Short answer: ML-estimated band gap of SnAlAgSe<sub>4</sub> is 1.64 electronvolts.
props['CdV<sub>2</sub>Ta<sub>2</sub>O<sub>11</sub>']['ML-estimated band gap E_g'] = '2.7 eV'
The ML-estimated band gap energy associated with CaMgGeS4 is 3.0 eV.
The ML-estimated bandgap of Cs<sub>2</sub>BaGe<sub>3</sub>S<sub>0.2</sub>Se<sub>7.8</sub> takes the value 2.3 eV.
At room temperature the ML-estimated band gap of MnBr0.5Cl1.5 is approximately 5.25 eV.
This thesis concerns Sr<sub>2</sub>B<sub>6</sub>H<sub>4</sub>O<sub>13</sub>, which has an ML-estimated band gap of 6.1 eV.
The room-temperature ML-estimated band gap in NbCa<sub>2</sub>Li<sub>9</sub>N<sub>4</sub>O<sub>15</sub> is 2.96 eV.
Does anyone have the ML-estimated forbidden gap of InSb1.4Dy0.6Se4Br handy?
It's 1.62 electron volts.
Specification: ML-estimated band gap of HgY<sub>6</sub>I<sub>2</sub>N<sub>3</sub>O<sub>4</sub>, 2.06 electron volts
Does anyone have the ML-estimated band gap of CsSb1.7As0.3S4 handy?
It's 2.35 eV.
The room-temperature ML-estimated band-gap energy in K<sub>2</sub>CoSO<sub>5</sub> is 3.63 electronvolts.
For InLi<sub>3</sub>As<sub>2</sub>: ML-estimated E_g ≈ 1.23 electron volts
Panel (b): Ca<sub>2</sub>Nb<sub>2</sub>O<sub>11</sub>Pr<sub>4</sub>Te<sub>2</sub>, room-temperature ML-estimated band gap 1.88 eV.
Actually the ML-estimated band gap energy of Mg<sub>2</sub>Rb<sub>2</sub>Te<sub>3</sub> is 3.41 eV.
The ML-estimated bandgap of AgInEuRb<sub>2</sub>Cl<sub>8</sub> at room temperature is 2.09 electron volts.
Zr<sub>2</sub>Ba<sub>3</sub>Se<sub>7</sub> has an ML-estimated E_g of approximately 0.78 electron volts.